Surrogate-model predictions

Crystal  Functional  Remark  Ideal work of separation [J m⁻²]
HfTe<sub>2</sub>(0001)/Nb<sub>5</sub>N<sub>6</sub>(0001) interface  ML-r2SCAN+rVV10  -  1.48
Ta<sub>2</sub>C(10-10)/MgAg(110) interface  ML-r2SCAN+rVV10  -  3.05
Al(110)/CrO<sub>2</sub>(101) interface  ML-r2SCAN+rVV10  -  2.61
Sr<sub>2</sub>ZnN<sub>2</sub>(110)/BaO(100) interface  ML-r2SCAN+rVV10  -  0.59
Ni<sub>3</sub>P(110)/MnGa(001) interface  ML-r2SCAN+rVV10  -  3.39
PbI<sub>2</sub>(0001)/AgScSe<sub>2</sub>(10-12) interface  ML-r2SCAN+rVV10  -  0.25
TbMg(100)/LuIr<sub>2</sub>(110) interface  ML-r2SCAN+rVV10  -  3.9
HfB<sub>2</sub>(0001)/InSb(111)A interface  ML-r2SCAN+rVV10  this method failed a lab check: work of separation  2.97
Au(100)/RbSmS<sub>2</sub>(0001) interface  ML-r2SCAN+rVV10  this method failed a lab check: work of separation  0.39
PrMg(100)/Cu<sub>3</sub>TaTe<sub>4</sub>(100) interface  ML-r2SCAN+rVV10  this method failed a lab check: work of separation  1.63
TiSi<sub>2</sub>(010) [Cmcm]/BeF<sub>2</sub>(01-11) interface  ML-r2SCAN+rVV10  this method failed a lab check: work of separation  1
Pd(001) bonded to Ta-terminated tungsten carbide-structured TaN(0001)  ML-r2SCAN+rVV10  this method has passed no lab check, and failed one on pairs that react  5.88
Sc<sub>2</sub>C(0001)/NaYS<sub>2</sub>(10-14) interface  ML-r2SCAN+rVV10  this method failed a lab check: work of separation  1.1
Ga(010) bonded to MoB(110)  ML-r2SCAN+rVV10  this method has passed no lab check, and failed one on pairs that react  2.52
Pt<sub>2</sub>Si(112)/TiAl(110) interface  ML-r2SCAN+rVV10  -  3.6
P213 CoSi(100) on I41/amd Zr9S2(001)  ML-r2SCAN+rVV10  -  3.84
Cu<sub>2</sub>SnTe<sub>3</sub>(010)/BaPd(010) interface  ML-r2SCAN+rVV10  -  1.53
Ga(010) bonded to polar orthorhombic hafnia-structured HfO<sub>2</sub>(210)  ML-r2SCAN+rVV10  this method failed a lab check: a work of adhesion's change between two substrates  0.93
Ta<sub>2</sub>N(10-10)/BaCl<sub>2</sub>(001) interface  ML-r2SCAN+rVV10  this method failed a lab check: work of separation  0.84
CaZn<sub>2</sub>P<sub>2</sub>(0001)/MgI<sub>2</sub>(0001) interface  ML-r2SCAN+rVV10  -  0.3
Pd<sub>3</sub>P<sub>2</sub>S<sub>8</sub>(0001)/TlErS<sub>2</sub>(0001) interface  ML-r2SCAN+rVV10  -  0.16
In(110)/V<sub>2</sub>C(111) interface  ML-r2SCAN+rVV10  -  2.55
CaSO<sub>4</sub>(100)/Sc<sub>2</sub>O<sub>2</sub>S(0001) interface  ML-r2SCAN+rVV10  -  0.7
Cu(100)/CsH(100) interface  ML-r2SCAN+rVV10  this method failed a lab check: work of separation  0.83